About these data: all values are estimated by a machine-learned model of the named method and are neither calculated nor measured. Some random noise has been added.

The estimated r2SCAN+rVV10 result for the work of separation of the Cu(001)/VSi-ended A15-type V3Si(001) stack with 4.6e14 atoms/cm² of B between the layers (remark: this method has passed no lab check, and failed one on pairs that react) is about 4.2 J/m².
The short answer is that the estimated r2SCAN segregation energy per dopant atom for Sc at an interstitial site at the interface of Ge(001) with an overlayer of Ni3Si (remark: an idealized interface) is -3.0 eV.
This section concerns the amorphous La2O3/Ge(001) interface with the Mo_i defect (remark: an idealized interface; a learned potential made the glass), whose dopant segregation energy in estimated r2SCAN is -1.24 eV.
According to estimated r2SCAN, the relaxed separation work for MnP-type IrSi(011) covered first with 9.4 atoms of H per square nanometre and then with Au(001) (remark: not checked against measurements) equals about 0.8 J/m2.
The short answer is that the estimated r2SCAN segregation energy (final minus initial energy as the dopant leaves the semiconductor interior for the best interface site) for YIn3 (relaxed from COD 1539399) on Si(110) with substitutional P at the interface (remark: an idealized interface) is about -1.2 eV.
For the nearest-neighbour pair of one Au atom in an interstitial position and interstitial Al in Ge, estimated HSE06 gives the pairing energy (isolated neutral defects minus neutral pair, positive if bound) as 1.61 eV.
